Wherever a method is named below, the value is a machine-learned estimate of what it would give, not a calculation or measurement. Some random noise has been added.

Checked the estimated r2SCAN+rVV10 work of separation after relaxation for an interface holding a sheet density of 1.2e15 Ti atoms per cm² between Au(001) and FeB-type TiSi(110) (remark: this method has passed no lab check, and failed one on pairs that react) and got 3.0 J m⁻².
The entry for the Ca(001)/B-terminated aluminium diboride-type ZrB₂(0001) interface with 6.7e14 atoms/cm² of Cl (remark: this method has passed no lab check, and failed one on pairs that react) records the estimated r2SCAN+rVV10 relaxed separation work as 3.52 J m⁻².
Estimated r2SCAN+rVV10 puts the relaxed work of separation (cost per unit area of detaching the film, with the impurity on the more favourable face) for TiN(001) in contact with rock salt-type MgO(110) across an interface containing an amount of H equivalent to 0.19 ML (remark: this method failed a lab check: a work of adhesion's change between two substrates) at about 1.5 J m⁻².
Estimated DFT (r2SCAN) predicts the relaxed work of adhesion for Os(0001) on GeO₂(110) (rutile type) with 9.8e14 H atoms per square centimetre trapped beneath the film (remark: not checked against measurements) to be 0.2 J m⁻².
Within the estimated r2SCAN+rVV10 approximation, the separation energy per unit area (after relaxation, impurity kept on the side that minimizes the energy) for rutile-type RuO₂(110) coated with Pd(001), with an amount of B equivalent to 1/3 ML at the boundary (remark: this method has passed no lab check, and failed one on pairs that react) takes the value 2.12 J m⁻².
When Tl(0001) on TaN-terminated ε-Fe2N-type Ta₂N(112̄1) with 7.8 Si atoms per square nanometre where the two meet (remark: this method has passed no lab check, and failed one on pairs that react) is treated with estimated r2SCAN+rVV10, the relaxed work of separation is about 0.53 J m⁻².
The estimated r2SCAN+rVV10 result for the interfacial work of separation (both surfaces relaxed, impurity retained by the one that binds it more strongly) of Al₃Sc(111) on TiSi₂(111) (C49 type) with 9.7 atoms of O per square nanometre trapped beneath the film (remark: this method has passed no lab check, and failed one on pairs that react) is 0.81 J m⁻².
Turning to the NiAl(110)/CuAl2-type Ni₂B(112) stack with 13.3 atoms/nm² of Cr between the layers (remark: this method has passed no lab check, and failed one on pairs that react), the estimated r2SCAN+rVV10 relaxed film-substrate work of separation amounts to about 3.87 J m⁻².
Estimated r2SCAN+rVV10 work of separation for FeB-type TiSi(210) coated with Sb(0001), with 8.2 atoms/nm² of Cr at the boundary (remark: this method has passed no lab check, and failed one on pairs that react): about 2.11 J m⁻².
What does estimated DFT (r2SCAN) give for the impurity-modified work of separation of an overlayer of Pb(111) on rhombohedral trifluoride-type AlF₃(011̄2) with 3.1 H atoms per square nanometre at the buried interface (remark: not checked against measurements)? 0.3 J m⁻².
Within the estimated r2SCAN+rVV10 approximation, the film-substrate work of separation (including relaxation, with the impurity remaining on the surface where it is more stable) for the Pd(111)/HfO₂(101) (tetragonal zirconia type) junction incorporating an amount of B equivalent to 0.14 ML (remark: this method failed a lab check: a work of adhesion's change between two substrates) takes the value 1.8 J m⁻².
Within estimated r2SCAN+rVV10, the interfacial work of separation for the Pt(111)/ZrO₂(001) (tetragonal zirconia type) interface after the addition of B at 0.17 monolayer coverage (remark: this method failed a lab check: a work of adhesion's change between two substrates) comes to about 1.69 J m⁻².
Our estimated DFT (r2SCAN) estimate of the relaxed separation work (lower of the values for leaving the impurity on the film or on the substrate) for an interface holding 12.7 atoms of S per square nanometre between Al₃Sc(111) and TiSi₂(001) (C49 type) (remark: not checked against measurements) is 1.5 J m⁻².
Applied to the Rh(001)/anti-rutile-type Ti₂N(111) interface after the addition of 3.1e14 S atoms per square centimetre (remark: not checked against measurements), estimated DFT (r2SCAN) gives the work of separation as 2.2 J m⁻².
